Surrogate-model predictions

| Crystal | Theory | Remark | Ideal work of separation (W_sep) [J/m2] |
|---|---|---|---|
| Im-3 IrAs3(110) on Pm-3m BaZrO3(110) | ML-predicted r2SCAN+rVV10 | - | 1.13 |
| CsCl-type VTc (111)/orthorhombic Cu2ZnSiS4 (010) interface | ML-predicted r2SCAN+rVV10 | this method failed a lab check: work of separation | 2.24 |
| CuAu-I-type MnPt (101)/hexagonal Ru (0001) interface | ML-predicted r2SCAN+rVV10 | - | 4.63 |
| B1 ErAs (100)/monoclinic Cu6Sn5 (100) interface | ML-predicted r2SCAN+rVV10 | - | 1.19 |